## Ca in Cu at 450 K
ML-r2SCAN results
grain boundary segregation free energy: -1.41 eV

## Ta alloyed with Rh (T = 700 K)
ML-r2SCAN results
grain boundary segregation free energy: -0.60 eV